Formula, Theory, Remark, E_c − E_F at the interface [eV]
V in contact with c-BN(110), ML-r2SCAN with HSE06 band edges, this method failed a lab check, 3.17